ML-r2SCAN+rVV10 gives C12 F20 O6 W2 (P-1) a minimum lattice thermal conductivity of 0.57 W/(m K).
ML-r2SCAN+rVV10 predicts that Al1 Ba2 La1 Se5 (Cmc2<sub>1</sub>) has a minimum lattice thermal conductivity of 0.43 W/(m K).
ML-r²SCAN predicts that Co2 Sb1 (Amm2) (remark: probably metallic, and in good metals electrons carry most of the heat) has a minimum lattice thermal conductivity of 0.9 W/(m K).
ML-r²SCAN gives SrRu2Ga3 (Cmcm) (remark: probably metallic, and in good metals electrons carry most of the heat) a minimum lattice thermal conductivity of 0.73 W/(m K).
ML-r²SCAN predicts that Au1 Zn1 Zr4 (P4/mmm) (remark: probably metallic, and in good metals electrons carry most of the heat) has a minimum lattice thermal conductivity of 0.68 W/(m K).
ML-r²SCAN predicts that Cu22 Yb6 Zn1 (Fm-3m) (remark: probably metallic, and in good metals electrons carry most of the heat) has a minimum lattice thermal conductivity of 0.73 W/(m K).
ML-r²SCAN gives Cu2 Mg2 Pd1 Si2 (R-3m) (remark: probably metallic, and in good metals electrons carry most of the heat) a minimum lattice thermal conductivity of 1.1 W/(m K).
ML-r²SCAN predicts that N2 Pt3 Sc1 (Imma) (remark: probably metallic, and in good metals electrons carry most of the heat) has a minimum lattice thermal conductivity of 0.8 W/(m K).
ML-r²SCAN predicts that Ga3 Hf9 Pt2 Ta10 (Immm) (remark: probably metallic, and in good metals electrons carry most of the heat) has a minimum lattice thermal conductivity of 0.64 W/(m K).
ML-r²SCAN predicts that Ag1 F4 Ir1 (I4/mcm) has a minimum lattice thermal conductivity of 0.58 W/(m K).
ML-r²SCAN gives Au2 Ta5 V5 (P4/mmm) (remark: probably metallic, and in good metals electrons carry most of the heat) a minimum lattice thermal conductivity of 0.77 W/(m K).
ML-r²SCAN predicts that Ca1 In2 Mg1 Pd4 (P3m1) (remark: probably metallic, and in good metals electrons carry most of the heat) has a minimum lattice thermal conductivity of 0.60 W/(m K).
ML-r²SCAN predicts that P4 Si2 Sr3 (P2<sub>1</sub>/c) has a minimum lattice thermal conductivity of 0.82 W/(m K).
ML-r²SCAN predicts that Au2 Ga5 Pt1 Ru1 Ti7 (Pmn2<sub>1</sub>) (remark: probably metallic, and in good metals electrons carry most of the heat) has a minimum lattice thermal conductivity of 0.9 W/(m K).
ML-r²SCAN predicts that Cr1 Mg1 Si2 (Pmc2<sub>1</sub>) (remark: probably metallic, and in good metals electrons carry most of the heat) has a minimum lattice thermal conductivity of 1.4 W/(m K).
ML-r²SCAN predicts that Ga1 Mg1 Zn2 Zr1 (I-4m2) (remark: probably metallic, and in good metals electrons carry most of the heat) has a minimum lattice thermal conductivity of 1.0 W/(m K).
ML-r²SCAN gives Zn3Pt5 (Ibam) (remark: probably metallic, and in good metals electrons carry most of the heat) a minimum lattice thermal conductivity of 0.76 W/(m K).
ML-r2SCAN+rVV10 predicts that As2 S1 (C2/m) has a minimum lattice thermal conductivity of 0.51 W/(m K).
ML-r²SCAN predicts that P3 Pd7 Sc1 Y2 (P-3) (remark: probably metallic, and in good metals electrons carry most of the heat) has a minimum lattice thermal conductivity of 0.8 W/(m K).
ML-r²SCAN predicts that Bi6RhTe2 (P-62m) (remark: probably metallic, and in good metals electrons carry most of the heat) has a minimum lattice thermal conductivity of 0.27 W/(m K).
ML-r²SCAN predicts that La2 Ni1 Rh1 (P4/mmm) (remark: probably metallic, and in good metals electrons carry most of the heat) has a minimum lattice thermal conductivity of 0.43 W/(m K).
ML-r²SCAN predicts that Bi1 O2 Se1 Y1 (P2<sub>1</sub>/m) has a minimum lattice thermal conductivity of 0.65 W/(m K).
ML-r2SCAN+rVV10 gives La2 S1 Se2 (Cmc2<sub>1</sub>) a minimum lattice thermal conductivity of 0.53 W/(m K).
ML-r²SCAN gives Th7Rh3B8 (P6/mmm) (remark: probably metallic, and in good metals electrons carry most of the heat) a minimum lattice thermal conductivity of 0.78 W/(m K).